* YbTaO4 (space group P2/c), at 300 K: ML-r²SCAN percent of heat-carrying phonon scattering due to four-phonon processes 4.9